Machine-learning estimates, not calculations

| formula | functional | remark | work of separation [J/m^2] |
|---|---|---|---|
| Immm V3B4(001) on P3121 IrGe4(10-11) | ML-estimated r2SCAN+rVV10 | - | 3.46 |
| Fd-3m Ge(111) on P-3m1 SnSe2(0001) | ML-estimated r2SCAN+rVV10 | - | 0.87 |
| film of HfW2(110) on Cr2O3(01-12) | ML-estimated r2SCAN+rVV10 | this method failed a lab check: work of separation | 3.2 |
| film of MnIr(110) on Nd2O3(01-11) | ML-estimated r2SCAN+rVV10 | this method failed a lab check: work of separation | 1.84 |
| film of Zr(0001) on La2Pd2O5(100) | ML-estimated r2SCAN+rVV10 | this method failed a lab check: work of separation | 4.63 |
| Pm-3m HoHg(110) on P4/nmm SnO(001) | ML-estimated r2SCAN+rVV10 | this method failed a lab check: work of separation | 1.18 |
| film of YCrO3(100) on SiC(110) (F-43m) | ML-estimated r2SCAN+rVV10 | - | 3.37 |
| film of Li3N(11-20) on Ag2ZnSiS4(010) | ML-estimated r2SCAN+rVV10 | - | 1.57 |
| film of Mg(0001) on trigonal GeO2(10-10) | ML-estimated r2SCAN+rVV10 | this method failed a lab check: work of separation | 2.8 |
| P63/mcm Zr5Si3(10-10) on Pmmn RuB2(110) | ML-estimated r2SCAN+rVV10 | - | 4.42 |
| film of NdBO3(101) on In2O3(100) | ML-estimated r2SCAN+rVV10 | - | 1.57 |
| Mo(110) in contact with LaPO4(010) | ML-estimated r2SCAN+rVV10 | this method failed a lab check: a work of adhesion's change between two substrates | 1.02 |